# Properties predicted by machine learning (not first-principles results)

We ran ML-r2SCAN on glassy Hf₀.₇₇W₀.₂₃O₂.₂₃ (remark: a learned potential made the glass) and found that its low-frequency dielectric constant is 16.3.

When glassy Ta₀.₄₉Ti₀.₂₇Al₀.₂₄O₂.₁₂₅ is calculated with ML-r2SCAN (remark: a learned potential made the glass), the low-frequency dielectric constant is 17.3.

When glassy AlHfOxNy (Al:Hf = 57:43, O:N = 86:14) is calculated with ML-r2SCAN (remark: a learned potential made the glass), the low-frequency dielectric constant is 14.0.

When glassy Ge₀.₁₄Sb₀.₀₈Te₀.₇₈ is calculated with ML-r2SCAN (remark: a learned potential made the glass), the low-frequency dielectric constant is 34.6.

We ran ML-r2SCAN on glassy Te₀.₆₄Sn₀.₂₃Si₀.₀₈Hf₀.₀₅O₂ (remark: a learned potential made the glass) and found that its low-frequency dielectric constant is 16.4.

We ran ML-r2SCAN on glassy Sn₀.₄₃Sr₀.₃₁Hf₀.₂₆O₁.₆₉ (remark: a learned potential made the glass) and found that its low-frequency dielectric constant is 14.7.

We ran ML-r2SCAN on glassy Zr₀.₄₅Al₀.₃₈Hf₀.₁₇O₁.₈₁ (remark: a learned potential made the glass) and found that its low-frequency dielectric constant is 17.5.

We ran ML-r2SCAN on glassy SiAlBOxNy (Si:Al:B = 76:14:10, O:N = 83:17) (remark: a learned potential made the glass) and found that its low-frequency dielectric constant is 4.75.